Rough figures, taken from calculations and perturbed at random

compound	case	functional	remark	result
4H-SiC	Si at a C site paired with a C vacancy	approximate HSE06	Si_C–v_C can rearrange into a lower defect	0/-1 level relative to the VBM 3.11 eV
α-Al2O3	La on Al's site next to interstitial H	approximate HSE06	-	position of the +1/-1 level above the VBM 5.96 eV
wurtzite GaN	complex of a Cd_Ga substitution and Mn at a Ga site	approximate HSE06	-	+1/0 charge-state transition energy above the VBM 0.72 eV